Within ML-r2SCAN+U, the (110) surface of AgPbF6 (space group P-1) is found to have a specific surface energy of 0.20 J/m². CoEuSb (space group Pnma, no. 62) was studied in ML-DFT (r2SCAN), where its formation energy equals -0.60 eV/atom. Within ML-r2SCAN+rVV10 with HSE06 band edges, the interface between Pt (001) and Al-terminated LiAlO<sub>2</sub> (101) (γ-LiAlO2 type) is found to have an n-type Schottky barrier height of 3.82 eV. Oxygen replacing arsenic in As<sub>4</sub>Ba<sub>3</sub>Si<sub>2</sub> (space group C2/c, no. 15) was studied in ML-DD-RSH-CAM (remark: further charges may be stable), where its (0/+) CTL above the VBM equals 1.44 eV. A dilute Fe solute in Np (space group Im-3m) was studied in ML-DFT (r2SCAN), where its solution enthalpy referenced to the pure solute element equals 0.67 eV. Within ML-r2SCAN+rVV10, I<sub>8</sub>LiSc<sub>3</sub> (space group R-3m, no. 166) is found to have an ω<sub>p</sub> of 1.74 eV. Within ML-DFT (r2SCAN), RbCuHfSe3 (space group P1) is found to have an effective mass (holes) of 0.71 m₀. Within ML-r2SCAN+rVV10, a-Hf<sub>31.7</sub>Al<sub>4.3</sub>O<sub>51.8</sub>N<sub>12.1</sub> (remark: a learned potential made the glass) is found to have an elastic modulus of 160 GPa. Li5Y10Nb3Ta2N20 (space group P21) was studied in ML-hybrid DFT (HSE06), where its estimated bandgap energy equals 1.75 eV. the bcc Mo (100)/pyrochlore La<sub>2</sub>Zr<sub>2</sub>O<sub>7</sub> (110) interface was studied in ML-r2SCAN+rVV10 with HSE06 band edges (remark: this method failed a lab check), where its n-type Schottky barrier height equals 1.56 eV. Within ML-r2SCAN+rVV10, C8H6BrNS2(1 0 -1) surface (space group P21) is found to have an ionization energy of 5.32 eV. BeMg<sub>3</sub>N<sub>4</sub>P<sub>4</sub>Th<sub>4</sub> (space group R-3m, no. 166) was studied in ML-hybrid DFT (HSE06), where its estimated bandgap energy equals 1.48 eV.